Estimates for ideal, clean interfaces

crystal; functional; separation work [J/m2]
Fm-3m GeTe(100) grown on P4/nmm BiOCl(001); ML-predicted r²SCAN+rVV10; 0.24